Estimates for ideal, clean interfaces

## tetragonal Sn (101)/orthorhombic Pt2Ge3 (201)
ML-estimated r²SCAN+rVV10 results
W_sep: 1.53 J/m2

## monoclinic Pd7Se2 (001)/perovskite KMgH3 (110)
ML-estimated r²SCAN+rVV10 results
remark: this method failed a lab check: work of separation
W_sep: 1.93 J/m2

## cubic HfRu (100)/tetragonal CoSn2 (101)
ML-estimated r²SCAN+rVV10 results
W_sep: 3.54 J/m2

## rhombohedral Zr3O (10-11)/CsCl-type NdCd (110)
ML-estimated r²SCAN+rVV10 results
W_sep: 2.45 J/m2

## Pnma Sr2Ge(001) on Pnma LaBO3(100)
ML-estimated r²SCAN+rVV10 results
W_sep: 1.36 J/m2

## perovskite Ti3AlN (111)/rhombohedral NiCl2 (0001)
ML-estimated r²SCAN+rVV10 results
remark: this method failed a lab check: work of separation
W_sep: 0.34 J/m2

## hexagonal WN (10-10)/hexagonal YCu5 (0001)
ML-estimated r²SCAN+rVV10 results
W_sep: 2.9 J/m2

## P6/mmm ZrB2(11-20) on Cmce Bi2TeO6(110)
ML-estimated r²SCAN+rVV10 results
remark: this method failed a lab check: work of separation
W_sep: 3.78 J/m2

## tetragonal HfH2 (101)/tetragonal BiOI (001)
ML-estimated r²SCAN+rVV10 results
remark: this method failed a lab check: work of separation
W_sep: 0.44 J/m2

## tetragonal Ta2Ni (110)/monoclinic YTaO4 (010)
ML-estimated r²SCAN+rVV10 results
remark: this method failed a lab check: work of separation
W_sep: 2.17 J/m2

## Zn (0001) on top of TaN-terminated Ta2N (10−11)
ML-estimated r²SCAN+rVV10 results
remark: this method has passed no lab check, and failed one on pairs that react
W_sep: 2.01 J/m2

## F-43m BAs(111)B on Fm-3m Li2S(111)
ML-estimated r²SCAN+rVV10 results
W_sep: 0.49 J/m2

## tetragonal ZrAl3 (001)/TiSi2 (010) [Fddd]
ML-estimated r²SCAN+rVV10 results
W_sep: 2.69 J/m2

## P-31m Ta2N(0001) on P63/mmc Ti3AlC2(0001)
ML-estimated r²SCAN+rVV10 results
W_sep: 6.08 J/m2

## rock-salt InTe (100)/cubic Pd3Sn (100)
ML-estimated r²SCAN+rVV10 results
W_sep: 2.17 J/m2

## tetragonal Nb3B2 (100)/cubic C (111)
ML-estimated r²SCAN+rVV10 results
remark: this method failed a lab check: work of separation
W_sep: 5.21 J/m2